Estimated by a model fitted to DFT

According to estimated r²SCAN+rVV10, Fm-3m Ir(100) on P42/mnm MgSb2O6(001) (remark: this method failed a lab check: work of separation) has a work per unit area to separate the interface into two free surfaces of 3.1 J/m2.